Output of a DFT surrogate:

ML-r²SCAN+rVV10 gives ReIn3CsH5Cl11 [No. 46] (remark: without LO-TO splitting) an ω_max(Γ) of 2434 cm⁻¹.

ML-DFT-r2SCAN gives Al2In2C [Im-3m] a formation energy of 0.16 eV per atom.

ML-DFT-HSE06 predicts that Al4Sn3N8 [P3m1] has an estimated energy gap of 2.17 eV.

ML-DFT-r2SCAN gives a dilute Se solute in Nb [Im-3m] an E_sol relative to the pure solute element of -0.81 eV.

ML-DFT-r2SCAN predicts that amorphous Se60Al40 oxynitride with 33% N (remark: a learned potential made the glass) has a formation energy E_f of -1.65 eV per atom.

ML-r²SCAN+rVV10 with HSE06 band edges gives orthorhombic Sr2Ge(001) on top of orthorhombic YCuS2(100), fit 2 a hole barrier from Sr2Ge into YCuS2 of 1.98 eV.

ML-DFT-r2SCAN gives ZnZr2Si [No. 38] an estimated energy gap of 0.00 eV.

ML-DFT-r2SCAN predicts that Ga2SnO4Cl2 [Pnma] has an isotope-pure κph at T = 300 K, averaged over directions (BTE, r2SCAN) of 4.1 W/(m·K).

ML-r²SCAN+rVV10 predicts that amorphous In0.81Nb0.12Hf0.07O1.655 (remark: a learned potential made the glass) has a Young's modulus of elasticity of 107 GPa.

an ML model of a dielectric-dependent hybrid + SOC predicts that La0.5Y0.5AlO3/SrHfO3 on SrTiO3(001) (remark: this method failed a lab check) has an electron barrier from La0.5Y0.5AlO3 into SrHfO3 of -0.69 eV.

ML-DFT (LDA) gives Ca4Sr3Mg3N4 [No. 71] a shear elastic modulus of 24.2 GPa.

ML-HSE06 + SOC predicts that the Al0.5625Ga0.4375As0.9375Sb0.0625/Hg0.125Cd0.8125Mg0.0625S0.9375Se0.0625 interface, strained to InP (001) (remark: this method failed a lab check) has an electron barrier from Al0.5625Ga0.4375As0.9375Sb0.0625 into Hg0.125Cd0.8125Mg0.0625S0.9375Se0.0625 of -0.87 eV.

ML-r²SCAN+rVV10 gives Ba4Ni3IrPd2Se8 [P-42m] a formation energy of -1.08 eV per atom.

ML-r²SCAN+rVV10 with HSE06 band edges predicts that Co on Ce's site in BaCeAgTe3 [Cmcm] (in the growth that favours it most) (remark: further charges may be stable) has a formation energy ΔEf with the Fermi level at the center of the bandgap of 1.36 eV.

ML-r²SCAN+rVV10 with HSE06 band edges gives a Ti-on-Se antisite (Ti(Se)) in TiGeSe3 [No. 62] (remark: further charges may be stable) an acceptor level (0/-) above Ev of 0.42 eV.

ML-DFT-r2SCAN gives AlV2N(10-10) [No. 194] an Ead of H using r²SCAN of -0.44 eV.